# Learned estimates of DFT results for materials that may not exist (not first-principles results)

## tetragonal Nb3FeSe6O2 (P4_322, No. 95), at 300 K
ML-r2SCAN meta-GGA results
lattice thermal conductivity in 100 nm grains: 2.96 W/(m K)

## monoclinic Zr3O3N2 (C2, No. 5), at 300 K
ML-r2SCAN meta-GGA results
lattice thermal conductivity in 100 nm grains: 6.8 W/(m K)

## monoclinic NiGe(CN)6 (C2, No. 5), at 300 K
ML-r2SCAN meta-GGA results
lattice thermal conductivity in 100 nm grains: 1.86 W/(m K)

## Cs2DyLuSe2S2 (Pm), at 300 K
ML-r2SCAN+rVV10 results
lattice thermal conductivity in 100 nm grains: 1.76 W/(m K)